Machine-learning estimates, not calculations

ML-predicted HSE run on m-hafnium dioxide, Nb_Hf–W_Hf complex (remark: shallow levels aren't counted) finished: (+3/+2) level relative to the valence band maximum = 2.67 eV
ML-estimated HSE run on monoclinic zirconium oxide, Be_i–O_i complex (remark: shallow levels aren't counted) finished: (0/-2) level relative to the valence band maximum = 4.82 eV